1. monolayer ZrSe2 on TaSe2: ML-r²SCAN+rVV10 with HSE06 band edges (remark: this method failed a lab check) Schottky barrier Φn 0.64 eV
2. Zn(10-10)/WSSe monolayer (Se side down) junction: ML-r²SCAN+rVV10 with HSE06 band edges (remark: this method failed a lab check) Schottky barrier Φn 1.03 eV
3. Al(110)/HfSe2 monolayer junction: ML-r²SCAN+rVV10 with HSE06 band edges (remark: this method failed a lab check) Schottky barrier Φn 0.20 eV
4. ZrSiS/PtTe2 monolayer junction: ML-r²SCAN+rVV10 with HSE06 band edges (remark: this method failed a lab check) Schottky barrier Φn 0.85 eV